Crystal & Symmetry & System & Theory & Remark & Result \\
\hline
Cd4Si3GeTe9O3 & Pm & (001) surface & ML-r2SCAN+rVV10 & - & ionisation energy 5.46 eV \\
Bi$_{4}$Co & #70 & - & ML-r2SCAN+rVV10 & - & ΔE$_{f}$ 0.16 eV per atom \\
GaP/In$_{x}$Al$_{1-x}$P (x = 0.0625) interface (substrate: AlP$_{0.75}$Sb$_{0.25}$(001)) & - & - & ML-HSE06 with spin–orbit coupling & this method failed a lab check & E$_{c}$(In$_{0.0625}$Al$_{0.9375}$P) - E$_{c}$(GaP) -0.28 eV \\
Ir$_{2}$PaSi$_{2}$ & #139 & - & ML-r²SCAN & - & plasma energy 3.42 eV \\